Machine-learning estimates, not calculations

the Nb$_{2}$AlC(0001)/TaB(111) interface was studied in ML-predicted r2SCAN+rVV10, where its interfacial work of separation equals 5.45 J/m2.
Within ML-predicted r2SCAN+rVV10, the Sr$_{2}$SnS$_{4}$(010)/CsGeI$_{3}$(11$\bar{2}$0) interface is found to have an interfacial work of separation of 0.32 J/m2.
the LaCu$_{2}$(0001)/PbS(111) interface was studied in ML-predicted r2SCAN+rVV10 (remark: this method failed a lab check: work of separation), where its interfacial work of separation equals 2 J/m2.
Within ML-predicted r2SCAN+rVV10, the rhombohedral MoS$_{2}$(0001)/KZnF$_{3}$(100) interface is found to have an interfacial work of separation of 0.45 J/m2.
Within ML-predicted r2SCAN+rVV10, the Cu(100)/SrHfO$_{3}$(010) interface (remark: this method failed a lab check: work of separation) is found to have an interfacial work of separation of 1.36 J/m2.
the TaTe$_{2}$(20$\bar{1}$)/In(001) interface was studied in ML-predicted r2SCAN+rVV10, where its interfacial work of separation equals 0.61 J/m2.
Within ML-predicted r2SCAN+rVV10, the Mg(10$\bar{1}$0)/TaSi$_{2}$(0001) interface is found to have an interfacial work of separation of 2.08 J/m2.
the TbAs(100)/YB$_{12}$(100) interface was studied in ML-predicted r2SCAN+rVV10, where its interfacial work of separation equals 1.59 J/m2.